Machine-learning estimates, not calculations

a La(111) coating on Pb-terminated PbTiO3(100) was studied in ML-predicted r2SCAN+rVV10 (remark: this method failed a lab check: a work of adhesion's change between two substrates), where its W_sep equals 1.4 J/m². tetragonal Cu2CdSiTe4(110) with a tetragonal FePt(100) overlayer was studied in ML-predicted r2SCAN+rVV10 (remark: this method failed a lab check: work of separation), where its W_sep equals 2.2 J/m². Within ML-predicted r2SCAN+rVV10, cubic V3Sn(100) with a B35 CoSn(20-21) overlayer is found to have a W_sep of 3.2 J/m². Within ML-predicted r2SCAN+rVV10, orthorhombic Ag2O3(110) with an orthorhombic Sr2PdO3(001) overlayer is found to have a W_sep of 2.2 J/m². cubic PbSe(100) with an orthorhombic HfSi2(001) overlayer was studied in ML-predicted r2SCAN+rVV10 (remark: this method failed a lab check: work of separation), where its W_sep equals 1 J/m². Within ML-predicted r2SCAN+rVV10, a Ti(0001) coating on Ti5Si3(10−10) (remark: this method has passed no lab check, and failed one on pairs that react) is found to have a W_sep of 4.3 J/m². cubic ScPt(110) with a rutile-type IrO2(101) overlayer was studied in ML-predicted r2SCAN+rVV10, where its W_sep equals 4 J/m². hexagonal SrAgP(10-12) with a cubic PbSe(111) overlayer was studied in ML-predicted r2SCAN+rVV10, where its W_sep equals 0.7 J/m². Within ML-predicted r2SCAN+rVV10, TiSi2(010) [Fddd] with a rhombohedral Sb(0001) overlayer is found to have a W_sep of 1 J/m². Within ML-predicted r2SCAN+rVV10, trigonal CaMg2N2(0001) with a cubic GaN(111)A overlayer is found to have a W_sep of 2.2 J/m². rutile-type IrO2(110) with a cubic YSe(100) overlayer was studied in ML-predicted r2SCAN+rVV10, where its W_sep equals 3.5 J/m². cubic SrSe(100) with a cubic AuZn(110) overlayer was studied in ML-predicted r2SCAN+rVV10 (remark: this method failed a lab check: work of separation), where its W_sep equals 0.8 J/m². tetragonal AcOBr(001) with a cubic CdS(100) overlayer was studied in ML-predicted r2SCAN+rVV10, where its W_sep equals 0.6 J/m². Within ML-predicted r2SCAN+rVV10, orthorhombic YGe(001) with a cubic TmMg(100) overlayer is found to have a W_sep of 2.1 J/m². Within ML-predicted r2SCAN+rVV10, I4/mmm TiAl3(112) on P63/mmc Mg(0001) is found to have a W_sep of 1.8 J/m². half-Heusler LiAlGe(110) with a tetragonal Ni3P(110) overlayer was studied in ML-predicted r2SCAN+rVV10 (remark: this method failed a lab check: work of separation), where its W_sep equals 2 J/m². matlockite-type NdOCl(001) with a cubic SiGe(110) overlayer was studied in ML-predicted r2SCAN+rVV10, where its W_sep equals 0.4 J/m². Within ML-predicted r2SCAN+rVV10, I4/mcm Mo2B(001) on Pm-3m MgAg(111) is found to have a W_sep of 2.7 J/m². Be(0001) on Ti-ended PbTiO3(100) (tetragonal perovskite structure) was studied in ML-predicted r2SCAN+rVV10 (remark: this method failed a lab check: a work of adhesion's change between two substrates), where its W_sep equals 1.2 J/m². Within ML-predicted r2SCAN+rVV10, tetragonal CuGaS2(110) with a cubic CdTe(110) overlayer is found to have a W_sep of 0.2 J/m². a La(111) coating on PtSi(011) was studied in ML-predicted r2SCAN+rVV10 (remark: this method has passed no lab check, and failed one on pairs that react), where its W_sep equals 3.2 J/m². Within ML-predicted r2SCAN+rVV10, P-3m1 Ta2C(0001) on F-43m BP(111)B (remark: this method failed a lab check: work of separation) is found to have a W_sep of 3.9 J/m². Within ML-predicted r2SCAN+rVV10, tetragonal InGaP2(100) [zincblende (110)] with a hexagonal Zn(0001) overlayer (remark: this method failed a lab check: work of separation) is found to have a W_sep of 0.8 J/m². cubic KBr(110) with a monoclinic ZrSe3(001) overlayer was studied in ML-predicted r2SCAN+rVV10, where its W_sep equals 0.2 J/m². cubic ScS(100) with a body-centered tetragonal Pa(110) overlayer was studied in ML-predicted r2SCAN+rVV10, where its W_sep equals 1.9 J/m². SiC(110) [F-43m] with an orthorhombic YGe(001) overlayer was studied in ML-predicted r2SCAN+rVV10 (remark: this method failed a lab check: work of separation), where its W_sep equals 2.1 J/m². monoclinic ZnSiO3(110) with a trigonal MgAl2C2(10-11) overlayer was studied in ML-predicted r2SCAN+rVV10, where its W_sep equals 1.6 J/m². Within ML-predicted r2SCAN+rVV10, Cmcm TaB(111) on R32 Ni3Se2(10-11) is found to have a W_sep of 2.6 J/m². Within ML-predicted r2SCAN+rVV10, cubic YZn(111) with an orthorhombic PtSi(011) overlayer is found to have a W_sep of 3.2 J/m². Within ML-predicted r2SCAN+rVV10, cubic RuGe(110) with a face-centered cubic Pb(100) overlayer (remark: this method failed a lab check: work of separation) is found to have a W_sep of 1.6 J/m². Within ML-predicted r2SCAN+rVV10, Fd-3m YNi2(110) on R-3m B(01-12) (remark: this method failed a lab check: work of separation) is found to have a W_sep of 4.3 J/m². Within ML-predicted r2SCAN+rVV10, rhombohedral NdAlO3(10-14) with a B1 NdTe(100) overlayer (remark: this method failed a lab check: work of separation) is found to have a W_sep of 1.1 J/m².